# Machine-learning estimates for possibly hypothetical materials (not simulated directly)

Compound  Space group  Functional  Remark  Estimated bandgap energy [eV]
monoclinic K$_2$SrSi$_2$MoO$_9$  P2  ML-DFT-r2SCAN  -  3.49
Nb13Al4CuNi3  P63/mmc  ML-DFT-r2SCAN  -  0.00
tetragonal SrCu$_2$Al$_6$  P4/mmm  ML-DFT-r2SCAN  -  0.00
Ra2TbCu4B6O15  R-3m  ML-DFT-r2SCAN  4f levels left out  0.00
orthorhombic K$_{14}$U$_2$Ag$_7$Se$_9$  Cccm  ML-r2SCAN+rVV10  -  0.00
monoclinic Na$_2$Y$_9$Ti$_4$N$_{15}$  C2/c  ML-DFT-r2SCAN  -  0.85
GdTeI  Pmmn  ML-r2SCAN+D4  -  1.76
NaAs5S8  Cm  ML-DFT-r2SCAN  -  1.48
Ti3CoAg2Rh6  P2/c  ML-DFT-r2SCAN  -  0.00
Re3CrRu2B9  P3m1  ML-DFT-r2SCAN  -  0.00
cubic Li$_4$PbBi$_3$  Pm$\bar{3}$m  ML-DFT-r2SCAN  -  0.00
Ba2Sr4Al19Ir2  I4/mcm  ML-DFT-r2SCAN  -  0.00
orthorhombic W$_5$Ge  Cmmm  ML-DFT-r2SCAN  -  0.00
tetragonal Li$_2$ZrNb$_4$O$_{12}$  P4/nmm  ML-DFT-r2SCAN  -  0.00
trigonal Y$_3$Hg$_2$Ga$_4$Ge$_2$  P$\bar{3}$m1  ML-DFT-r2SCAN  -  0.00
orthorhombic C$_7$H$_7$P$_3$O$_3$  Pmn2$_1$  ML-r2SCAN+rVV10  -  4.05
tetragonal Cu$_2$VO$_3$  P4/mbm  ML-DFT-r2SCAN  -  0.00
Rb2Ta2V3·H2V  C2/m  ML-DFT-r2SCAN  -  0.00
orthorhombic BaSr$_2$Ir  Cmcm  ML-DFT-r2SCAN  -  0.00
Na2CdO4  P21/c  ML-r2SCANh  -  3.05
triclinic Y$_8$BiMn$_7$O$_{24}$  P$\bar{1}$  ML-r2SCAN+U  -  0.27
trigonal RbNaCeBr$_6$  P$\bar{3}$1c  ML-r2SCAN+rVV10  -  1.51
orthorhombic SrLuYGe$_2$Se  Pmm2  ML-r2SCAN+rVV10  -  0.00
triclinic La$_{15}$ScSi$_{24}$O$_{72}$  P1  ML-DFT-r2SCAN  -  4.96
orthorhombic Nb$_6$Mo$_5$Ir  Immm  ML-DFT-r2SCAN  -  0.00
monoclinic Y$_6$Sb$_2$PTe$_3$  C2/m  ML-r2SCAN+rVV10  -  0.00
monoclinic Mg$_3$Ga$_2$Cl$_8$  C2/m  ML-r2SCAN+rVV10  -  4.23
tetragonal La$_2$BiOF  I$\bar{4}$m2  ML-DFT-r2SCAN  -  0.56
triclinic Sc$_4$CuAg$_3$Ge$_4$S$_{12}$  P1  ML-DFT-r2SCAN  -  1.30
Mg3WAu  P6222  ML-DFT-r2SCAN  -  0.00
tetragonal BiCrTiO$_6$  P4$_2$nm  ML-r2SCAN+U  -  0.96
monoclinic LiPSi$_2$O$_6$  P2$_1$/c  ML-r2SCAN+U  -  5.63